A fitted model's guesses for possibly hypothetical materials (not first-principles results):

At the ML-DFT (r2SCAN) level, orthorhombic Ca₂₅Zn₅Cu₃Bi₅Ru₂ (Pmmm) shows a bulk modulus of 34 GPa.

According to ML-DFT (r2SCAN), YGe3N3 (P-3m1) has a bulk modulus of 76 GPa.

According to ML-r²SCAN+rVV10, trigonal Y₄Mn₂Bi₂BC (P3m1) has a bulk modulus of 73 GPa.

According to ML-DFT (PBEsol), hexagonal ScW₂N₃ (scandium tungsten nitride) (P6̄m2) has a bulk modulus of 334 GPa.